Estimated by a model fitted to DFT

When P63/mmc V2AlC(0001) on Fm-3m Au(110) is calculated with ML-predicted r2SCAN+rVV10, the interface separation energy is 3.53 J m⁻².
When P63/mmc Ti(0001) on Pm-3m NdZn(111) is calculated with ML-predicted r2SCAN+rVV10, the interface separation energy is 3.03 J m⁻².
When tin selenide (010) [Cmcm] with a potassium manganese fluoride (100) overlayer is calculated with ML-predicted r2SCAN+rVV10, the interface separation energy is 0.67 J m⁻².
When Fm-3m Pd(111) on I4/mcm Ta2Si(101) is calculated with ML-predicted r2SCAN+rVV10, the interface separation energy is 4.81 J m⁻².
When magnesium silicon arsenide (100) with a Mo₂GaC(0001) overlayer is calculated with ML-predicted r2SCAN+rVV10 (remark: this method failed a lab check: work of separation), the interface separation energy is 3.35 J m⁻².
When cesium(110) with a Ti₂AlN(0001) overlayer is calculated with ML-predicted r2SCAN+rVV10, the interface separation energy is 0.81 J m⁻².
We ran ML-predicted r2SCAN+rVV10 on titanium digermanide (010) with an YAg(110) overlayer and found that its interface separation energy is 2.13 J m⁻².
When Hf₃Te₂(001) with an Ir₃Si₄(100) overlayer is calculated with ML-predicted r2SCAN+rVV10, the interface separation energy is 0.91 J m⁻².